Nb(110) on an Y2Si2O7(110) substrate
functional: ML-r2SCAN+rVV10 with HSE06 band edges
n-type Schottky barrier height: 1.79 eV